Estimated by a model fitted to DFT

With surrogate HSE06, we obtain for one Cl atom in place of a host C atom adjacent to an interstitial N atom in 4H-SiC [P63mc] (remark: shallow levels aren't counted) a transition level for -1/-2 relative to the VBM of 3.13 eV.
Calculations on the +1 state of mobile interstitial Ru in HfO2 (monoclinic) with ML-HSE06 yield a hopping barrier for long-range diffusion of 3.16 eV.